Estimated by a model fitted to DFT

Task: estimate the ML-predicted r²SCAN+rVV10 result for I4/mcm Ni2B(110) on P63/mmc Ti3AlC2(0001).
Answer: work of separation 4.91 J/m²

Q: What does ML-predicted r²SCAN+rVV10 give for Ti(0001)/TiN(110) (rock salt structure) (remark: this method has passed no lab check, and failed one on pairs that react)?
A: The work of separation is 4.6 J/m².

Task: estimate the ML-predicted r²SCAN+rVV10 result for the NbP(101) (I41md)/CoCr2O4(110) (Fd-3m) interface (remark: this method failed a lab check: work of separation).
Answer: work of separation 2.71 J/m²

Q: What does ML-predicted r²SCAN+rVV10 give for the Hf2Ge(112) (I4/mcm)/WTe2(001) (Pmn21) interface?
A: The work of separation is 1.2 J/m².

Q: What does ML-predicted r²SCAN+rVV10 give for RuAl(110)/TiB(210) (FeB structure) (remark: this method has passed no lab check, and failed one on pairs that react)?
A: The work of separation is 4.55 J/m².

Q: What does ML-predicted r²SCAN+rVV10 give for the Re(0001) (P63/mmc)/BaCO3(001) (Pnma) interface (remark: this method failed a lab check: work of separation)?
A: The work of separation is 0.36 J/m².

Task: estimate the ML-predicted r²SCAN+rVV10 result for the Pt2Ge3(100) (Pnma)/InN(11-20) (P63mc) interface (remark: this method failed a lab check: work of separation).
Answer: work of separation 2.07 J/m²

Q: What does ML-predicted r²SCAN+rVV10 give for the RuB2(100) (Pmmn)/HoTl(110) (Pm-3m) interface?
A: The work of separation is 2.87 J/m².

Q: What does ML-predicted r²SCAN+rVV10 give for Fm-3m Pt(100) on Pbcn W2C(101)?
A: The work of separation is 5.26 J/m².

Task: estimate the ML-predicted r²SCAN+rVV10 result for the Ti(0001) (P63/mmc)/KBr(110) (Fm-3m) interface (remark: this method failed a lab check: work of separation).
Answer: work of separation 0.65 J/m²

Q: What does ML-predicted r²SCAN+rVV10 give for Im-3m Mo(110) on Fd-3m Si(100) (remark: this method failed a lab check: work of separation)?
A: The work of separation is 3.56 J/m².

Q: What does ML-predicted r²SCAN+rVV10 give for the SrGd2O4(001) (Pnma)/SrZn2P2(0001) (P-3m1) interface?
A: The work of separation is 0.82 J/m².

Task: estimate the ML-predicted r²SCAN+rVV10 result for the AlInP2(001) (P-4m2) [zincblende (100)]/ZnCN2(100) (I-42d) interface.
Answer: work of separation 0.69 J/m²

Task: estimate the ML-predicted r²SCAN+rVV10 result for the ZrTe(10-11) (P-6m2)/BiGaO3(001) (Pcca) interface (remark: this method failed a lab check: work of separation).
Answer: work of separation 2.17 J/m²

Task: estimate the ML-predicted r²SCAN+rVV10 result for the PtSb(10-10) (P63/mmc)/YGa2(10-11) (P6/mmm) interface.
Answer: work of separation 1.63 J/m²

Q: What does ML-predicted r²SCAN+rVV10 give for Ca(111)/Sr-terminated SrZrO3(101) (orthorhombic perovskite structure) (remark: this method failed a lab check: a work of adhesion's change between two substrates)?
A: The work of separation is 0.93 J/m².